Task: estimate the ML-HSE06 result for N on O's site in Ag4SiO4 (P42/n) (remark: further charges may be stable).
Answer: E(-/0) - E_VBM 1.1 eV

Q: What does ML-DD-RSH-CAM give for the point defect V_O in rhombohedral NaAgTa₂O₆ (R3, #146) (remark: further charges may be stable)?
A: The E(-/0) - E_VBM is 4.0 eV.

Q: What does ML-r2SCAN with HSE06 band edges give for the point defect V_S in monoclinic Sr₃Al₂S₆ (C2/c, #15) (remark: further charges may be stable)?
A: The E(-/0) - E_VBM is 3.8 eV.

Q: What does ML-r2SCAN+rVV10 with HSE06 band edges give for the point defect Sn_As in monoclinic As₂Se₃ (C2/m, #12) (remark: further charges may be stable)?
A: The E(-/0) - E_VBM is 0.6 eV.

Task: estimate the ML-r2SCAN+rVV10 with HSE06 band edges result for Lu on Bi's site in BiSbTe3 (R3m) (remark: further charges may be stable).
Answer: E(-/0) - E_VBM 0.9 eV

Q: What does ML-HSE06 give for the point defect V_Ca in trigonal CaMg₂Bi₂ (P3̄m1, #164) (remark: further charges may be stable)?
A: The E(-/0) - E_VBM is 0.0 eV.

Task: estimate the ML-HSE06 result for the point defect Mg_In in tetragonal ordered InAs₀.₅P₀.₅ (P4̄m2, #115) (remark: further charges may be stable).
Answer: E(-/0) - E_VBM 0.0 eV

Q: What does ML-DD-RSH-CAM give for Fe on Ge's site in Ag2CdGeS4 (Pc) (remark: further charges may be stable)?
A: The E(-/0) - E_VBM is 0.5 eV.

Q: What does ML-HSE06 give for the point defect V_Te in tetragonal Mg₂Zn₃TeO₄ (I4̄m2, #119) (remark: further charges may be stable)?
A: The E(-/0) - E_VBM is 1.6 eV.

Task: estimate the ML-r2SCAN with HSE06 band edges result for the point defect Sr_Ba in cubic BaF₂ (Fm3̄m, #225) (remark: further charges may be stable).
Answer: E(-/0) - E_VBM 8.6 eV

Task: estimate the ML-DD-RSH-CAM result for the point defect V_P in monoclinic Mg₄Si₆Hg₂Sb₉P₃ (C2, #5) (remark: further charges may be stable).
Answer: E(-/0) - E_VBM 0.5 eV

Q: What does ML-PBE0 give for the point defect Si_Ga in hexagonal GaN (P6₃mc, #186) (remark: further charges may be stable)?
A: The E(-/0) - E_VBM is 3.8 eV.

Q: What does ML-r2SCAN with HSE06 band edges give for W on Ta's site in Sr2Ta2O7 (C2/m) (remark: further charges may be stable)?
A: The E(-/0) - E_VBM is 5.3 eV.

Task: estimate the ML-r2SCAN+rVV10 with HSE06 band edges result for the point defect V_Te in orthorhombic Ag₅Te₁₀W₂ (Ima2, #46) (remark: further charges may be stable).
Answer: E(-/0) - E_VBM 0.6 eV

Q: What does ML-DD-RSH-CAM give for O on F's site in BaSrAg2Te2F2 (P4mm) (remark: further charges may be stable)?
A: The E(-/0) - E_VBM is 0.1 eV.

Q: What does ML-r2SCAN with HSE06 band edges give for the point defect C_O in orthorhombic Sr₂SnO₄ (Fddd, #70) (remark: further charges may be stable)?
A: The E(-/0) - E_VBM is 3.4 eV.